Surrogate-model predictions

crystal, symmetry, system, theory, result
BN, -, "Nb_B–V_B pair, q = -1, zinc-blende", ML-r2SCAN, migration enthalpy 3.8 eV
fluorite-type NiSi2, -, Mg_Si–V_Si complex, surrogate r2SCAN, activation energy for migration 2.06 eV
ZrO2, P42/nmc, "interstitial Zn diffusion, tetragonal, charge +2", surrogate r2SCAN, rate-limiting migration barrier 1.67 eV
Si2N2O, -, "C_N + V_N complex in the +2 charge state, orthorhombic", ML-predicted r2SCAN, migration energy 3.88 eV
CaF2, -, "Cl_F-V_F pair, q = -1, fluorite-type", estimated r2SCAN, migration enthalpy 2.64 eV
AlAs, F-43m, "vanadium migration by the interstitial mechanism, zinc-blende, charge 0", surrogate r2SCAN, migration barrier 1.61 eV
HfO2, -, "interstitially diffusing Mn carrying total charge +1, polar orthorhombic", ML-estimated HSE06, long-range migration barrier 2.43 eV
Cu2O, -, "mobile interstitial Be with charge 0, cuprite", estimated r2SCAN, migration energy 0.88 eV
Sc2O3, -, "Fe_Sc bound to a nearest-neighbour Sc vacancy in charge state +2, bixbyite", ML-estimated HSE06, activation energy for migration 2.78 eV
SiC, -, "Bi_Si–V_Si complex, q = 0, 4H", estimated HSE06, hopping barrier for long-range diffusion 5.38 eV
ZnSe, F-43m, "Be(i) carrying total charge 0, zinc-blende", ML-predicted HSE06, rate-limiting migration barrier 0.76 eV
CdTe, F-43m, "interstitial Mo atom, q = +2, zinc-blende", ML-HSE06, migration barrier 0.93 eV
LiTaO3, R3c, "B_i in charge state -1, rhombohedral", surrogate r2SCAN, migration barrier 1.33 eV
ZnTe, -, "Nb_Zn bound to a nearest-neighbour Zn vacancy carrying total charge -2, zinc-blende", ML-r2SCAN, migration barrier 1.61 eV
Al2O3, -, "interstitial W, q = 0, θ-phase", ML-HSE06, energy barrier for diffusion (excluding formation) 0.93 eV
zinc-blende GaSb, -, Cu substituting Ga and migrating via a Ga vacancy in charge state -2, ML-HSE06, migration barrier 1.6 eV
Ge, Fd-3m, "W_Ge–V_Ge complex in the +1 charge state, diamond-cubic", ML-predicted r2SCAN, hopping barrier for long-range diffusion 1.59 eV
diamond, -, diffusing Au interstitials [0], ML-estimated r2SCAN, hopping barrier for long-range diffusion 4.48 eV
Ga2O3, C2/m, "Ge atom at an interstitial site carrying total charge 0, β-phase", ML-estimated r2SCAN, kinetic barrier to long-range diffusion 0.58 eV
quartz-type GeO2, -, mobile interstitial B in charge state -1, estimated r2SCAN, migration barrier 2.05 eV
BAs, F-43m, "Pt_int with charge 0, zinc-blende", surrogate r2SCAN, energy barrier for diffusion (excluding formation) 1.15 eV
hcp Ti, -, F substituting Ti and migrating via a Ti vacancy, ML-estimated r2SCAN, migration enthalpy 1.19 eV
YOF, R-3m, "Si interstitial [+4], rhombohedral", ML-predicted r2SCAN, migration barrier 2.2 eV
GaP, F-43m, "Co interstitial in charge state +2, zinc-blende", ML-predicted r2SCAN, hopping barrier for long-range diffusion 0.75 eV